Surrogate-model predictions

According to ML-predicted HSE06, the nearest-neighbour configuration of the Ni_i defect and an interstitial Li atom in wurtzite AlN (remark: shallow levels aren't counted) has a transition level for +2/+1 relative to the VBM of 1.94 eV. According to surrogate HSE06, a Li atom occupying a Hf site paired with Mn on the Hf site in HfZrO4 [Pc] (an ordered alloy) (remark: shallow levels aren't counted) has a +2/+1 thermodynamic level (from VBM) of 0.57 eV. According to ML-estimated HSE06, the H interstitial paired with a single K interstitial at nearest-neighbour distance in CaF2 [Fm-3m] (remark: shallow levels aren't counted) has a +2/0 thermodynamic level (from VBM) of 5.49 eV. At the estimated HSE06 level, In occupying one Ge site directly beside an interstitial C atom in diamond-cubic Ge [Fd-3m] (remark: shallow levels aren't counted) shows a location of ε(0/-1) above the valence band edge of 0.46 eV. At the ML-predicted HSE06 level, an extra Li atom between lattice sites with Mg on the Mo sublattice as its nearest neighbour in 2H-MoS2 [P63/mmc] (remark: shallow levels aren't counted) shows a position of the -1/-2 level above the VBM of 0.64 eV. At the ML-predicted HSE06 level, Cd on In's site next to Ga on P's site in zinc-blende InP (remark: shallow levels aren't counted) shows a position of the 0/-1 level above the VBM of 1 eV. At the ML-predicted HSE06 level, Te at a site normally held by As as a nearest neighbour of N occupying one As site in cubic BAs [F-43m] (remark: shallow levels aren't counted) shows a transition level for +1/0 relative to the VBM of 1.18 eV. At the estimated HSE06 level, Be replacing a Si atom next to a Fe_i interstitial in zinc-blende SiC (remark: shallow levels aren't counted) shows a +2/+1 ionization level above the VBM of 0.37 eV. At the surrogate HSE06 level, a Fe_Hf substitution paired with the oxygen vacancy in HfO2 [Pca21] (remark: shallow levels aren't counted) shows a 0/-1 thermodynamic level (from VBM) of 4.33 eV. At the ML-predicted HSE06 level, the nearest-neighbour configuration of substitutional Sn on the C site and Ga substituting for C in diamond (remark: shallow levels aren't counted) shows a thermodynamic charge transition level (+1/0) from the valence band of 3.11 eV. According to surrogate HSE06, a K atom at an interstitial site beside Na at a Si site in β-Si3N4 (remark: shallow levels aren't counted) has a position of the -1/-2 level above the VBM of 1.99 eV. At the surrogate HSE06 level, a Cu_Ga substitution next to substitutional potassium on the gallium sublattice in zinc-blende GaAs [F-43m] (remark: shallow levels aren't counted) shows a 0/-1 ionization level above the VBM of 0.32 eV.